Pmmn CuTe (001) on Pm-3m Sr3SnO (100) | ML-r²SCAN+rVV10 (remark: this method failed a lab check) | work of separation 1.16 J/m²
Fm-3m BaTe (100) on P63/mmc Ta2GaC (0001) | ML-r²SCAN+rVV10 (remark: this method failed a lab check) | work of separation 1.65 J/m²